Estimated by a model fitted to DFT

{"compound": "3C-SiC", "space_group": "F-43m", "system": "Cl on C's site next to Mn on C's site", "method": "ML-estimated HSE06", "binding energy with pair and constituents neutral [eV]": 0.64}
{"compound": "baddeleyite (ZrO2)", "system": "Cr_i defect adjacent to one Cd atom in place of a host Zr atom", "method": "estimated HSE06", "remark": "shallow levels aren't counted", "depth of the +2/+1 level below the CBM [eV]": 4.64}
{"compound": "bixbyite In2O3", "space_group": "Ia-3", "system": "complex of Zr at an In site and interstitial Co", "method": "ML-estimated HSE06", "binding energy evaluated at the host's own trapped hole's level [eV]": -1.37}
{"compound": "Si (silicon)", "system": "complex of an O interstitial and a vanadium interstitial", "method": "ML-predicted HSE06 hybrid DFT", "remark": "shallow levels aren't counted", "(2+/+) defect level above the top of the valence band [eV]": 0.22}
{"compound": "GaN", "space_group": "P63mc", "system": "Mo migration by the vacancy mechanism, wurtzite, on Ga's site, paired with a vacancy of Ga, charge -2", "method": "estimated r2SCAN", "migration energy [eV]": 2.74}
{"compound": "CaF2", "space_group": "Fm-3m", "system": "diffusing Nb interstitials carrying total charge +5, fluorite-type", "method": "surrogate r2SCAN", "energy barrier for diffusion (excluding formation) [eV]": 3}
{"compound": "quartz-type GeO2", "system": "Cd on Ge's site next to interstitial Li", "method": "ML-predicted HSE06", "binding energy of the neutral pair [eV]": 4.87}
{"compound": "α-Al2O3", "system": "complex of H at an interstitial site and the Sr-on-Al substitution at nearest-neighbour separation", "method": "ML-estimated HSE06", "energy lowering upon pairing, Sr_Al(-1) + H_i(+1) → Sr_Al–H_i(0) [eV]": 0.97}
{"compound": "wurtzite ZnO", "system": "Cl on the O site next to a Ni_i interstitial", "method": "surrogate HSE06", "binding energy (positive if they attract) (Cl_O(+1) + Ni_i(+2) → Cl_O–Ni_i(+3)) [eV]": -1.14}
{"compound": "cubic BN", "system": "W substituting for B beside a F atom occupying a N site", "method": "ML-estimated HSE06", "fixed-charge binding energy for F_N(+2) + W_B(+2) → F_N–W_B(+4) [eV]": -1.97}
{"compound": "zinc-blende GaSb", "system": "Be at an interstitial site paired with substitutional Ta on the Ga site at nearest-neighbour distance", "method": "ML-predicted HSE06", "remark": "shallow levels aren't counted", "transition level below conduction band (+2/0) [eV]": 0.36}
{"compound": "wurtzite AlN", "system": "Cl on N moving with a neighbouring V_N with charge +3", "method": "estimated r2SCAN", "migration barrier [eV]": 4.56}
{"compound": "cubic Y2O3", "system": "vanadium at an interstitial site complexed with hydrogen at an interstitial site", "method": "ML-estimated HSE06", "binding energy (positive if they attract) (H_i(+1) + vanadium_i(+3) → H_i–vanadium_i(+4)) [eV]": -0.76}
{"compound": "baddeleyite-type HfO2", "system": "Ti_Hf-Cu_i pair", "method": "estimated HSE06", "remark": "shallow levels aren't counted", "E(-1/-2) − E_VBM [eV]": 5.28}
{"compound": "rutile TiO2", "space_group": "P42/mnm", "system": "F_O substitutional defect next to an interstitial Ni atom", "method": "ML-predicted HSE06", "fixed-charge binding energy for F_O(0) + Ni_i(0) → F_O–Ni_i(0) [eV]": 0.11}
{"compound": "Ge", "space_group": "Fd-3m", "system": "Ag migration by the vacancy mechanism, diamond-cubic, on Ge's site, paired with a vacancy of Ge, charge +1", "method": "surrogate HSE06", "hopping barrier for long-range diffusion [eV]": 0.9}
{"compound": "litharge-type SnO", "system": "K interstitial beside substitutional Re on the Sn sublattice", "method": "estimated HSE06", "binding energy of the +2 complex [eV]": -0.08}
{"compound": "alpha-quartz SiO2", "space_group": "P3221", "system": "Ca occupying one Si site with B substituting for Si as its nearest neighbour", "method": "estimated HSE06", "binding energy evaluated at mid-gap [eV]": -0.32}
{"compound": "MgO", "space_group": "Fm-3m", "system": "migration of interstitial Sn, rock-salt, charge 0", "method": "ML-estimated HSE06", "migration barrier [eV]": 0.64}
{"compound": "rutile SnO2", "system": "complex of copper at a tin site and a tin atom occupying an oxygen site", "method": "ML-predicted HSE06", "remark": "shallow levels aren't counted", "distance of the +1/-1 level below the conduction band [eV]": 0.4}
{"compound": "cubic GaP", "system": "F on P's site next to Te on P's site", "method": "ML-estimated HSE06", "association energy for F_P(0) + Te_P(+1) → F_P–Te_P(+1) [eV]": 0.71}
{"compound": "zinc-blende SiGe", "space_group": "F-43m", "system": "first-neighbour pair formed by Pt substituting for Ge and the C_Si substitutional defect, an ordered alloy", "method": "surrogate HSE06", "binding energy for C_Si(0) + Pt_Ge(-2) → C_Si–Pt_Ge(-2) [eV]": 0.35}
{"compound": "bulk 2H-MoS2", "system": "1NN complex of substitutional Cu on the Mo site with the C-on-Mo substitution", "method": "ML-predicted HSE06", "binding energy associated with C_Mo(-1) + Cu_Mo(-2) → C_Mo–Cu_Mo(-3) [eV]": 0.24}
{"compound": "LiTaO3", "system": "B in interstitial configuration with charge +1, rhombohedral", "method": "estimated r2SCAN", "long-range migration barrier [eV]": 1.2}